Every entry in this file is a machine-learned estimate of what the listed functional would return, not a calculated or measured result. Some random noise has been added.

The ML-HSE06 data give the pair stabilization energy (energy saved by combining two neutral defects into a neutral complex) for an extra B atom on the monolayer with N substituting for S as its nearest neighbour in monolayer WS2 as 3.5 eV.
For the pair stabilization energy (energy saved by combining two neutral defects into a neutral complex) for Ca at a site normally held by Si and an interstitial Na atom on neighbouring sites in silicon, the ML-HSE06 value is 2.0 eV.
Q: What is the ML-HSE06 pairwise binding energy for the Na-on-In substitution immediately neighbouring an extra B atom between lattice sites in InGaAs2 (P-4m2) (remark: all defects neutral)? A: 2.5 eV.
Within the ML-r2SCAN approximation, the bulk-to-interface segregation energy for the Cl_i defect at the Rh2Ge/SiGe(001) interface (remark: an idealized interface) takes the value -2.8 eV.
As for a single F interstitial with the Br_O substitutional defect as its nearest neighbour in Cu2O, the defect-pair binding energy (all species neutral, positive for attraction) with ML-HSE06 comes out at about 1.7 eV.
As for a single Pt interstitial and a single Cd atom replacing B on neighbouring sites in BN (P63/mmc), the binding energy (neutral pair relative to its separate neutral parts, positive if bound) with ML-HSE06 comes out at about 5.62 eV.
Estimated relaxed separation energy per unit area for the TiN(001)-on-NaCl(001) (rock salt structure) interface carrying 0.28 ML of H (remark: not checked against measurements) (ML-r2SCAN): 0.0 J/m2.
For reference, the ML-r2SCAN relaxed work of separation for the interface between Ru(0001) and TaN(11-20) (ε-TaN structure) containing 4.8 atoms of C per square nanometre (remark: not checked against measurements) is about 1.5 J/m².
The entry for Pt(001) bonded to zircon-type HfSiO4(100) with S impurities at 2.6e14 cm⁻² in between (remark: this method failed a lab check: a work of adhesion's change between two substrates) records the ML-r2SCAN+rVV10 relaxed work of separation (cost per unit area of detaching the film, with the impurity on the more favourable face) as 0.82 J/m2.
According to ML-HSE06, the pair dissociation energy (energy needed to split the neutral pair into isolated neutral defects) for the first-neighbour pair formed by one F atom in an interstitial position and one Al atom in an interstitial position in ZrSiO4 (I41/amd) equals 6.4 eV.
Evaluating the separation energy per unit area (after relaxation, impurity kept on the side that minimizes the energy) for Ta(110) deposited over a sheet density of 1.4e15 Ti atoms per cm² on fluorite-type SrF2(111) (remark: this method failed a lab check: a work of adhesion's change between two substrates) with ML-r2SCAN+rVV10 gives 1.0 J/m2.
